crystal	method	remark	electron barrier [eV]
MoIr deposited on 3C-SiC(001)	ML-r2SCAN with HSE06 band edges	this method failed a lab check	0.7
Hf2Si on H-terminated diamond(111)	ML-r2SCAN with HSE06 band edges	this method failed a lab check	4.7
Hf5Si3 deposited on AlGaN2(10-10)	ML-r2SCAN with HSE06 band edges	this method failed a lab check	1.4
HfH2 deposited on SiGe(110)	ML-r2SCAN with HSE06 band edges	this method failed a lab check	0.6
VNi2Ga deposited on AlN(10-10)	ML-r2SCAN with HSE06 band edges	this method failed a lab check	2.7
YCu2 deposited on ZnS(001)	ML-r2SCAN with HSE06 band edges	this method failed a lab check	0.8
Mo deposited on 6H-SiC(0001)	ML-r2SCAN with HSE06 band edges	this method failed a lab check	0.9
HfPd3 deposited on InGaAs2(001)	ML-r2SCAN with HSE06 band edges	this method failed a lab check	0.0
Ni deposited on H-terminated diamond(110)	ML-r2SCAN with HSE06 band edges	this method failed a lab check	4.9
ZrVSi deposited on 3C-SiC(001)	ML-r2SCAN with HSE06 band edges	this method failed a lab check	0.4
YRh deposited on CdZnTe2(001)	ML-r2SCAN with HSE06 band edges	this method failed a lab check	0.3
MgAg deposited on 4H-SiC(0001)	ML-r2SCAN with HSE06 band edges	this method failed a lab check	1.4
V3Si deposited on diamond(110)	ML-r2SCAN with HSE06 band edges	this method failed a lab check	4.2
Sc3Si5 deposited on GaN(000-1)	ML-r2SCAN with HSE06 band edges	this method failed a lab check	0.1
HfW2 on Si(110), with segregated Ti	ML-r2SCAN with HSE06 band edges	this method failed a lab check	0.4
Nb2Se deposited on Ga2AsP(001)	ML-r2SCAN with HSE06 band edges	this method failed a lab check	1.1
Ta3Sn on CdSe(000-1)	ML-r2SCAN with HSE06 band edges	this method failed a lab check	0.3
SnS2 deposited on Si(110), with interfacial Zr	ML-r2SCAN with HSE06 band edges	this method failed a lab check	0.5
RhIn deposited on Si(001), with interfacial In	ML-r2SCAN with HSE06 band edges	this method failed a lab check	0.6
YGe on AlGaN2(10-10)	ML-r2SCAN with HSE06 band edges	this method failed a lab check	1.8
InP3 deposited on GaP(001)	ML-r2SCAN with HSE06 band edges	this method failed a lab check	1.2
VP deposited on GaP(001)	ML-r2SCAN with HSE06 band edges	this method failed a lab check	1.2
Zr3Au deposited on H-terminated diamond(111)	ML-r2SCAN with HSE06 band edges	this method failed a lab check	4.3
ScPd deposited on O-terminated diamond(111)	ML-r2SCAN with HSE06 band edges	this method failed a lab check	4.0
CaMg2 deposited on diamond(110)	ML-r2SCAN with HSE06 band edges	this method failed a lab check	4.1
Hf5Sn3 deposited on AlGaN2(0001)	ML-r2SCAN with HSE06 band edges	this method failed a lab check	1.0
NbPd3 deposited on CdZnTe2(001)	ML-r2SCAN with HSE06 band edges	this method failed a lab check	0.8
YZn deposited on H-terminated diamond(111)	ML-r2SCAN with HSE06 band edges	this method failed a lab check	3.8
LuSi deposited on β-Ga2O3(001)	ML-r2SCAN with HSE06 band edges	this method failed a lab check	-0.1
VPd2 deposited on β-Ga2O3(-201)	ML-r2SCAN with HSE06 band edges	this method failed a lab check	0.1
Sc3In deposited on AlSb(001)	ML-r2SCAN with HSE06 band edges	this method failed a lab check	0.7
Zr5Ge3 on InAlAs2(001)	ML-r2SCAN with HSE06 band edges	this method failed a lab check	0.5